Rough figures, taken from calculations and perturbed at random

| compound | space group | system | theory | remark | result |
|---|---|---|---|---|---|
| ZnO (zinc oxide) | - | Na$_{\mathrm{Zn}}$–Li$_{\mathrm{Zn}}$ complex | approximate HSE | - | transition level below conduction band (-1/-2) 1.65 eV |
| monoclinic HfO2 | P21/c | Al on Hf's site next to Mg on Hf's site | approximate HSE | the host may rearrange around Al_Hf–Mg_Hf(-1) | binding energy (positive if they attract) (Al_Hf(-1) + Mg_Hf(0) → Al_Hf–Mg_Hf(-1)) 1.4 eV |
| quartz (silica) | P3$_2$21 | Hf$_{\mathrm{Si}}$–C$_{\mathrm{O}}$ complex | approximate HSE | C_O–Hf_Si(+1) may not be converged; the host may rearrange around C_O–Hf_Si(+1) | binding energy (positive if they attract) (C_O(+1) + Hf_Si(0) → C_O–Hf_Si(+1)) 0.49 eV |
| 4H-silicon carbide | P6$_3$mc | F$_{\mathrm{i}}$–B$_{\mathrm{C}}$ complex | approximate HSE | - | binding energy (positive if they attract) (B_C(0) + F_i(+1) → B_C–F_i(+1)) 1.74 eV |
| theta-Al2O3 | C2/m | Mg on Al's site next to Si on Al's site | approximate HSE | - | binding energy (positive if they attract) (Mg_Al(-1) + Si_Al(-1) → Mg_Al–Si_Al(-2)) -0.49 eV |
| fluorite-type calcium fluoride | - | calcium-vacancy-assisted migration of calcium-site silicon, q=0 | approximate r²SCAN | - | migration barrier (in all three dimensions) 1.65 eV |
| monoclinic ZrO2 | P21/c | Nb on Zr's site next to interstitial O | approximate HSE | - | binding energy (positive if they attract) (Fermi level at the host's own trapped hole's level) -0.76 eV |
| Sc2O3 | Ia-3 | As migration by the interstitial mechanism, bixbyite, charge -1 | approximate HSE | - | migration barrier (in all three dimensions) 1.12 eV |